# Predictions of a model fitted to DFT for known or invented materials

We ran ML-r2SCAN+rVV10 and r2SCAN on cubic barium calcium gold arsenide BaCaAuAs (F$\bar{4}$3m) and found that its highest longitudinal-optic (LO) polar mode frequency is 174 cm-1.
We ran ML-r2SCAN+U and HSE06 on chalcocyanite (copper sulfate) and found that its highest longitudinal-optic (LO) polar mode frequency is 1290 cm-1.
When CaTcO4Br (Pccm) is calculated with ML-DFT-r2SCAN, the highest longitudinal-optic (LO) polar mode frequency is 1008 cm-1.
When trigonal BZrTaO$_{6}$ (P$\bar{3}$1c) is calculated with ML-r2SCAN+U and HSE06, the highest longitudinal-optic (LO) polar mode frequency is 1115 cm-1.
When Ba3Mn2TiO9 (P-3m1) is calculated with ML-r2SCAN+U and HSE06, the highest longitudinal-optic (LO) polar mode frequency is 719 cm-1.
When orthorhombic potassium silver antimonide K$_{2}$AgSb (Pca2$_{1}$) is calculated with ML-DFT-r2SCAN, the highest longitudinal-optic (LO) polar mode frequency is 193 cm-1.
We ran ML-r2SCAN and r2SCAN+rVV10 on monoclinic tin tantalum oxide Sn$_{2}$TaO$_{6}$ (C2/c) and found that its highest longitudinal-optic (LO) polar mode frequency is 863 cm-1.
When BaK2SiS4 (I222) is calculated with ML-DFT-r2SCAN, the highest longitudinal-optic (LO) polar mode frequency is 535 cm-1.
When tetragonal CePF (P4/nmm) is calculated with ML-r2SCAN+U and PBEsol+U, the highest longitudinal-optic (LO) polar mode frequency is 371 cm-1.
When triclinic CdV$_{2}$As$_{4}$O$_{14}$ (P$\bar{1}$) is calculated with ML-r2SCAN+U and HSE06, the highest longitudinal-optic (LO) polar mode frequency is 989 cm-1.
When orthorhombic DySbTe (Pnma) is calculated with ML-DFT-r2SCAN, the highest longitudinal-optic (LO) polar mode frequency is 170 cm-1.
We ran ML-r2SCAN+rVV10 and r2SCAN on rhombohedral Al$_{4}$CdP$_{4}$S (R3m) and found that its highest longitudinal-optic (LO) polar mode frequency is 506 cm-1.